Estimated by a model fitted to DFT

Q: What does surrogate r2SCAN+rVV10 give for a film of NiAs(10-11) [P63/mmc] on MgGeP2(100) [I-42d] (remark: this method failed a lab check: work of separation)?
A: The work per unit area to separate the interface into two free surfaces is 1.54 J m⁻².

Task: estimate the surrogate r2SCAN+rVV10 result for a film of ZrGe(001) [Pnma] on NiSb2(010) [Pnnm].
Answer: work per unit area to separate the interface into two free surfaces 1.45 J m⁻²

Task: estimate the surrogate r2SCAN+rVV10 result for a film of LaAlO3(0001) [R-3c] on BaI2(001) [Pnma].
Answer: work per unit area to separate the interface into two free surfaces 0.86 J m⁻²

Task: estimate the surrogate r2SCAN+rVV10 result for a film of Ta2C(0001) [P-3m1] on PdGe(011) [Pnma].
Answer: work per unit area to separate the interface into two free surfaces 3.52 J m⁻²

Q: What does surrogate r2SCAN+rVV10 give for I-4 Zr3Te(110) on I41md TaAs(103)?
A: The work per unit area to separate the interface into two free surfaces is 3.52 J m⁻².

Q: What does surrogate r2SCAN+rVV10 give for Ba(110) on Al-ended Nb2AlC(0001) (remark: this method has passed no lab check, and failed one on pairs that react)?
A: The reversible work per unit area to separate the interface into two free surfaces is 1.79 J m⁻².

Task: estimate the surrogate r2SCAN+rVV10 result for a film of LiZn(100) [Fd-3m] on W(110) [Im-3m].
Answer: work per unit area to separate the interface into two free surfaces 2.98 J m⁻²

Q: What does surrogate r2SCAN+rVV10 give for P63/mmc Co(10-11) on Fm-3m LaSb(100)?
A: The work per unit area to separate the interface into two free surfaces is 2.18 J m⁻².

Task: estimate the surrogate r2SCAN+rVV10 result for Im-3m W(110) on Pm-3m TbMg(100).
Answer: work per unit area to separate the interface into two free surfaces 3.37 J m⁻²

Task: estimate the surrogate r2SCAN+rVV10 result for a film of MgPd(100) [Pm-3m] on TiB2(0001) [P6/mmm].
Answer: work per unit area to separate the interface into two free surfaces 4.5 J m⁻²

Task: estimate the surrogate r2SCAN+rVV10 result for a film of PdCu3(110) [Pm-3m] on CsCl(110) [Pm-3m] (remark: this method failed a lab check: work of separation).
Answer: work per unit area to separate the interface into two free surfaces 0.61 J m⁻²

Task: estimate the surrogate r2SCAN+rVV10 result for Pb(001) on C-ended Ti3AlC(001) (remark: this method has passed no lab check, and failed one on pairs that react).
Answer: reversible work per unit area to separate the interface into two free surfaces 1.58 J m⁻²